Output of a DFT surrogate for real and hypothetical materials (not simulated directly):

- CaAlAu2Ga2 [P-3m1, trigonal]: ML-r²SCAN plasma frequency ωp 6.14 eV
- junction between MgSe0.125S0.875 and In0.9375Al0.0625As0.4375P0.5625 on a (001) GaAs substrate: ML-HSE06 + spin-orbit coupling (remark: this method failed a lab check) VBM of MgS0.875Se0.125 relative to In0.9375Al0.0625As0.4375P0.5625 -2.25 eV
- a-Si26.7Sc8O65.3: ML-r²SCAN (remark: a learned potential made the glass) estimated Eg including tail states 4.41 eV
- Rb2Mo3O9(TeO3) [P31c, trigonal], (10-12) surface plane: ML-r²SCAN surface energy per unit area 0.37 J m-2